ML-DD-RSH-CAM with spin-orbit coupling predicts that monoclinic BaMnB2O5 [P21/c] has a predicted band gap of 6.37 eV.

ML-HSE06 predicts that monoclinic V2O3(CrO4)2 [C2/c] has a predicted band gap of 2.62 eV.

ML-HSEsol predicts that orthorhombic HgTe3As4 [Pnn2] has a predicted band gap of 0.65 eV.

ML-HSE06 gives rhombohedral potassium silver gallium hydride K2AgGaH6 [R-3] a predicted band gap of 3.13 eV.

ML-HSE06 gives orthorhombic RbAsO3 [P212121] a predicted band gap of 5.48 eV.

ML-HSE06 predicts that triclinic barium indium oxide Ba5In5O12 [P-1] has a predicted band gap of 1.00 eV.

ML-HSE06 gives La2Ag2SnSi [P3m1] a predicted band gap of 0.00 eV.

ML-HSE06 predicts that TiIrO4 [P2/c] has a predicted band gap of 0.88 eV.

ML-HSE06 predicts that rhombohedral ScZn2IrAu2F12 [R-3] has a predicted band gap of 2.11 eV.

ML-HSE06 predicts that trigonal Mg-Fe-Ga compound MgFe2Ga2 [P-3c1] has a predicted band gap of 0.00 eV.

ML-HSE06 predicts that tetragonal strontium bismuth selenide SrBi2Se4 [I-42d] has a predicted band gap of 1.60 eV.

ML-DD-RSH-CAM with spin-orbit coupling predicts that monoclinic magnesium zinc gallium selenide Mg17Zn5Ga2Se24 [Pm] has a predicted band gap of 1.83 eV.

ML-HSE06 predicts that Cs2HfTa3O9F3 [P-43m] has a predicted band gap of 5.27 eV.

ML-G0W0 with spin-orbit coupling gives LiZn2InS4 [I-42m] a predicted band gap of 3.62 eV.

ML-HSE06 predicts that Sc2InN [Cmcm] has a predicted band gap of 0.00 eV.

ML-GW (G0W0@HSE06) predicts that triclinic FeGa8Si7O28 [P1] has a predicted band gap of 3.84 eV.